# Properties predicted by machine learning (not simulated directly)

* scandium nitride (100) [Fm-3m]/cuprous oxide (110) [Pn-3m] junction: ML-r2SCAN+rVV10 with HSE06 band edges valence offset (film less substrate) 0.39 eV
* Bi2TeO6(010) [Cmce]/copper indium diselenide (103) [I-42d] junction: ML-r2SCAN+rVV10 with HSE06 band edges valence offset (film less substrate) -2.06 eV
* Pnma SrV2O6(100) on Pa-3 MgSe2(100): ML-r2SCAN+rVV10 with HSE06 band edges valence offset (film less substrate) -3.38 eV
* rubidium hydride (100) [Fm-3m]/zinc telluride (100) [F-43m] junction: ML-r2SCAN+rVV10 with HSE06 band edges valence offset (film less substrate) -1.32 eV